Rough figures, taken from calculations and perturbed at random

approximate HSE06 gives La on Hf's site next to Sr on Hf's site in polar orthorhombic HfO2 (Pca21) a -1/-3 charge-state transition energy above the VBM of 1.73 eV.